Estimates, from a fitted model

# ML-estimated Vickers hardness [gigapascals]; ML-estimated volume per atom [Å³]; ML-estimated melting temperature [kelvin]; ML-estimated bulk modulus [gigapascals]
Ag2 Al2 Cd1 S8 Zn3 is 2.58 21.0 1400 70
B4 Fe2 W1 (Immm) is 17.5 8.44 2100 290
La2Co16.7S0.3 is 4.79 13.56 1500 130
HoTi2 is 1.92 21.6 1600 72
Na2.7K0.3Sb is 1.33 29.4 1000 22
Ge0.36Ag0.64 is 2.45 17.38 840 90
Ge1 Ir1 Li2 P2 Ti2 is 7.0 14.42 1600 120
La2 Rh3 is 3.42 20.6 1500 100
Li7 P1 S6 is 2.09 17.34 1100 35
Bi6 Cu3 Mg1 S16 Zn3 is 1.89 22.2 1100 51
C3 Mo1 Ti1 Zr1 is 25.1 11.15 2800 250
B2 V1 W1 is 27.4 9.64 2900 310
F2 Fe2 Ge1 O4 is 6.3 11.27 1300 110
Ga5 P9 Sr6 is 4.97 24.5 1500 55
CrLaSi4 is 8.1 17.10 1500 110
Ge1.928Sb1.82Te3.48Ti1.16Pb0.613 (P-3m1) is 1.71 27.3 930 35
GdAl3S5.98Se0.02 is 3.13 20.7 1500 60
Ag1 Nb1 Te4 (P2/c) is 1.84 27.0 1200 46
Al2 Cr1 is 5.1 14.32 1500 110
BTa0.25Zr0.75 is 20.7 12.69 2900 210
Al1 Cu1 Sm1 is 5.2 19.88 1300 77
Ag1 Nd1 S3 Sr1 is 2.26 23.7 1500 57
lead(IV) sulfide is 1.59 23.6 1000 56
Mg2.99Zr0.01Sb1.75Bi0.25 is 0.63 26.4 1200 41